{"compound": "C12H9ClN4OS", "space_group": "P-1", "system": "(121) surface", "method": "ML-r2SCAN+rVV10", "VBM depth below vacuum [eV]": 5.64}
{"compound": "(012)-oriented orthorhombic SrYGaO₄ surface", "space_group": "Pnma, No. 62", "method": "ML-r2SCAN", "VBM depth below vacuum [eV]": 5.30}
{"compound": "Sr3SnH2", "space_group": "Cmcm", "system": "(221) surface", "method": "ML-r2SCAN", "VBM depth below vacuum [eV]": 2.83}
{"compound": "(0001)-oriented rhombohedral Li₄CaP₂ surface", "space_group": "R3̄m, No. 166", "method": "ML-r2SCAN+rVV10", "VBM depth below vacuum [eV]": 3.23}
{"compound": "(101̄0)-oriented hexagonal LaAlO₃ surface", "space_group": "P6₃/mmc, No. 194", "method": "ML-r2SCAN", "VBM depth below vacuum [eV]": 5.13}
{"compound": "(010)-oriented orthorhombic AgBS₂ surface", "space_group": "Pna2₁, No. 33", "method": "ML-r2SCAN", "VBM depth below vacuum [eV]": 5.97}
{"compound": "AlNb3O9", "space_group": "P-6c2", "system": "(11-22) surface", "method": "ML-r2SCAN", "VBM depth below vacuum [eV]": 7.35}
{"compound": "(0001)-oriented trigonal LiAlSiO₄ surface", "space_group": "P3m1, No. 156", "method": "ML-r2SCAN", "VBM depth below vacuum [eV]": 6.14}
{"compound": "(001)-oriented monoclinic MnSbS₃ surface", "space_group": "C2/m, No. 12", "method": "ML-r2SCAN+rVV10", "VBM depth below vacuum [eV]": 5.69}
{"compound": "Mg3Sb2", "space_group": "P-3m1", "system": "(0001) surface", "method": "ML-r2SCAN+rVV10", "VBM depth below vacuum [eV]": 3.93}
{"compound": "(001)-oriented orthorhombic Cu₂InVSe₄ surface", "space_group": "Ama2, No. 40", "method": "ML-r2SCAN", "VBM depth below vacuum [eV]": 5.06}
{"compound": "(112̄0)-oriented trigonal MgCdTe₂ surface", "space_group": "P3m1, No. 156", "method": "ML-r2SCAN+rVV10", "VBM depth below vacuum [eV]": 5.80}